Properties predicted by machine learning for known or invented materials.

We ran ML-r2SCAN on Mn<sub>4</sub>FeIr<sub>20</sub>Ru<sub>7</sub> [I4/mmm] and found that its intrinsic resistivity at 300 K is 27.0 uOhm cm.
When YMg<sub>3</sub>SiB<sub>2</sub> [P2/m] is calculated with ML-r2SCAN, the intrinsic resistivity at 300 K is 17.8 uOhm cm.
When CaLaN [P4/nmm] is calculated with ML-r2SCAN, the intrinsic resistivity at 300 K is 34.6 uOhm cm.
We ran ML-PBEsol on Sc<sub>2</sub>Fe<sub>3</sub>Si [P6<sub>3</sub>/mmc] and found that its intrinsic resistivity at 300 K is 66 uOhm cm.
When GdMn<sub>2</sub>Ge<sub>2</sub> [I4/mmm] is calculated with ML-r2SCAN, the intrinsic resistivity at 300 K is 64 uOhm cm.
We ran ML-PBEsol + SOC on Ca<sub>5</sub>Bi<sub>3</sub> [P6<sub>3</sub>/mcm] and found that its intrinsic resistivity at 300 K is 102 uOhm cm.
When MgIn<sub>3</sub>Ga [P-1] is calculated with ML-r2SCAN, the intrinsic resistivity at 300 K is 17.5 uOhm cm.
When AlSb [Fm-3m] is calculated with ML-PBEsol + SOC, the intrinsic resistivity at 300 K is 23.7 uOhm cm.
We ran ML-r2SCAN on Ca<sub>2</sub>Fe<sub>3</sub>NiGe<sub>2</sub> [P6<sub>3</sub>/mmc] and found that its intrinsic resistivity at 300 K is 40.5 uOhm cm.
We ran ML-PBEsol on Ni<sub>4</sub>Ge<sub>3</sub>Te [Pmm2] and found that its intrinsic resistivity at 300 K is 13.5 uOhm cm.
When TaNbN<sub>3</sub> [Pmmn] is calculated with ML-r2SCAN, the intrinsic resistivity at 300 K is 91 uOhm cm.
We ran ML-PBEsol on Sr<sub>4</sub>Mo<sub>14</sub>O<sub>23</sub> [Cmmm] and found that its intrinsic resistivity at 300 K is 115 uOhm cm.
When Pd6Cu5Si [Cmmm] is calculated with ML-r2SCAN, the intrinsic resistivity at 300 K is 4.7 uOhm cm.
When HoPtAs [P6<sub>3</sub>/mmc] is calculated with ML-r2SCAN, the intrinsic resistivity at 300 K is 45.3 uOhm cm.
When Sr<sub>5</sub>Ho<sub>3</sub>NbCd<sub>4</sub>Pt [P2<sub>1</sub>/m] is calculated with ML-r2SCAN, the intrinsic resistivity at 300 K is 114 uOhm cm.
We ran ML-r2SCAN on AgSi [Pnma] and found that its intrinsic resistivity at 300 K is 21.1 uOhm cm.